1. francium protactinium fluoride (Fr3PaF8) in #139: ML-r²SCAN effective mass of conduction electrons within the a–b plane 41 m0
2. silver zinc indium fluoride (AgZnInF6) in #163: ML-r2SCAN+U effective mass of conduction electrons within the a–b plane 0.5 m0
3. aluminum gold gallium oxide (AlAuGa2O4) in #187: ML-r²SCAN effective mass of conduction electrons within the a–b plane 0.4 m0
4. K4Ag2AsN in #187: ML-r2SCAN+rVV10 effective mass of conduction electrons within the a–b plane 0.4 m0
5. calcium cerium neptunium nitride (Ca3Ce3NpN8) in #166: ML-r²SCAN effective mass of conduction electrons within the a–b plane 18 m0
6. zinc indium tin phosphide (ZnIn2SnP4) in #121: ML-r²SCAN effective mass of conduction electrons within the a–b plane 0.10 m0
7. NaPrFeH6 in P3m1: ML-r²SCAN effective mass of conduction electrons within the a–b plane 1.1 m0
8. lithium tungsten nitride (Li6WN4) in #137: ML-r²SCAN effective mass of conduction electrons within the a–b plane 1.4 m0